Within ML-DFT (r2SCAN), a (01-12)-oriented surface of FeTiN2 in R-3m, no. 166 is found to have an E_ad of H using r²SCAN of -0.32 eV. Within an ML model of the study of adsorption in HSE06+D4 (starting from r²SCAN+rVV10's structures), the (001) surface of Cd2Ga2Te5 in C2 is found to have a HSE06-D4 E_ad of O of 1.74 eV. Within ML-RPBE, the (211) surface of UPd6Pb in Fm-3m is found to have a C adsorption energy (RPBE) of 2.74 eV. Within ML-RPBE, a (11-28)-oriented surface of Ta10V5Ir3Pd2 in P-62c, no. 190 is found to have a N adsorption energy (RPBE) of -2.51 eV. A (110)-oriented surface of Y4Rh2Zn5 in P2/m, no. 10 was studied in an ML model of the study of adsorption in HSE06+D4 (starting from r²SCAN's structures), where its HSE06-D4 E_ad of O equals -2.29 eV. Within ML-RPBE, a (100)-oriented surface of Ti4W3 in C2/m, no. 12 is found to have an O adsorption energy (RPBE) of -2.72 eV. Within ML-RPBE, a (010)-oriented surface of Ho2Co2Al in Immm, no. 71 is found to have a N adsorption energy (RPBE) of -1.42 eV. A (001)-oriented surface of DyMn2Al2B in P4/mmm, no. 123 was studied in ML-RPBE, where its C adsorption energy (RPBE) equals 1.65 eV. A (211)-oriented surface of Nb3S in Pm-3n, no. 223 was studied in an ML model of the study of adsorption in HSE06 (starting from r²SCAN's structures), where its DFT-HSE06 adsorption energy of atomic hydrogen equals -1.07 eV. The (100) surface of Ca3Mn2VSn2RuO14 in Fd-3 was studied in an ML model of the study of adsorption in HSE06 (starting from r²SCAN's structures), where its DFT-HSE06 adsorption energy of atomic nitrogen equals 1.51 eV. The (111) surface of Ta15Al3Si4C6 in Cmmm was studied in ML-DFT (r2SCAN), where its E_ad of S using r²SCAN equals -3.07 eV. Within an ML model of the study of adsorption in HSE06 (starting from r²SCAN+rVV10's structures), a (100)-oriented surface of CeCuTe in C2/m, no. 12 is found to have a DFT-HSE06 adsorption energy of atomic chlorine of -1.87 eV. Within ML-RPBE, a (100)-oriented surface of Sc4Zr2Sn3N3 in C2/c, no. 15 is found to have a DFT-RPBE CH3 adsorption energy of 0.22 eV. Within ML-RPBE, a (111)-oriented surface of Co2SbZn in Fm-3m, no. 225 is found to have a S adsorption energy (RPBE) of -1.23 eV. The (001) surface of NbPt6Cd in Pmmn was studied in ML-RPBE, where its O adsorption energy (RPBE) equals 1.52 eV. The (101) surface of Ba2Co5Te6Pt9O18 in Pm was studied in ML-RPBE, where its DFT-RPBE CO adsorption energy equals -1.26 eV. Within an ML model of the study of adsorption in HSE06+D4 (starting from r²SCAN's structures), a (110)-oriented surface of LiCuAmO4 in Imma, no. 74 is found to have a HSE06-D4 E_ad of H of -2.04 eV. A (010)-oriented surface of RaSiO3 in P212121, no. 19 was studied in an ML model of the study of adsorption in HSE06 (starting from r²SCAN's structures), where its ΔE_ads(CO) at the HSE06 level equals -0.20 eV. The (010) surface of BaPtIn4 in Cmcm was studied in an ML model of the study of adsorption in HSE06 (starting from r²SCAN's structures), where its ΔE_ads(NH3) at the HSE06 level equals -0.60 eV. Within an ML model of the study of adsorption in HSE06+D4 (starting from r²SCAN+rVV10's structures), the (110) surface of TiAl2NiN4 in Pmn21 is found to have a HSE06-D4 E_ad of S of -0.62 eV. Within an ML model of the study of adsorption in HSE06+D4 (starting from r²SCAN's structures), a (001)-oriented surface of H4N2SO2 in Fdd2, no. 43 is found to have a HSE06-D4 adsorption energy of CO of -0.36 eV. Within an ML model of the study of adsorption in HSE06 (starting from r²SCAN's structures), a (100)-oriented surface of Mo3Pt in Pm-3n, no. 223 is found to have a ΔE_ads(CO) at the HSE06 level of -2.13 eV. Within ML-RPBE, a (10-14)-oriented surface of Sn2Se3S in R-3m, no. 166 is found to have a DFT-RPBE OH adsorption energy of 0.76 eV. A (010)-oriented surface of Pt3AuCd in P21/m, no. 11 was studied in an ML model of the study of adsorption in HSE06+D4 (starting from r²SCAN's structures), where its HSE06-D4 adsorption energy of H2O equals -0.56 eV. Within ML-DFT (r2SCAN), the (010) surface of VMoAl3Si in Pc is found to have an E_ad of N using r²SCAN of -1.52 eV. A (116)-oriented surface of V7Ga in I4/mmm, no. 139 was studied in ML-BEEF-vdW, on RPBE's structures, where its OH adsorption energy (BEEF-vdW) equals -1.94 eV. A (112)-oriented surface of PtAuAl4 in P4/mmm, no. 123 was studied in an ML model of the study of adsorption in HSE06 (starting from r²SCAN's structures), where its DFT-HSE06 adsorption energy of atomic hydrogen equals -0.41 eV. Within an ML model of the study of adsorption in HSE06 (starting from r²SCAN's structures), a (001)-oriented surface of Dy2NiSi6 in Cmce, no. 64 is found to have a ΔE_ads(H2O) at the HSE06 level of -0.85 eV. A (10-11)-oriented surface of WC-type tantalum monoarsenide was studied in ML-RPBE, where its DFT-RPBE CO adsorption energy equals -1.87 eV. Within an ML model of the study of adsorption in HSE06 (starting from r²SCAN+rVV10's structures), the (100) surface of Zn5Se4S in I-4 is found to have a DFT-HSE06 adsorption energy of atomic sulfur of 0.92 eV. Within an ML model of the study of adsorption in HSE06+D4 (starting from r²SCAN's structures), the (100) surface of ScDyAl2O6 in P21/m is found to have a HSE06-D4 E_ad of F of 0.72 eV. Within an ML model of the study of adsorption in HSE06 (starting from r²SCAN's structures), a (10-11)-oriented surface of CoAuSe2 in P63/mmc, no. 194 is found to have a ΔE_ads(OH) at the HSE06 level of 0.67 eV.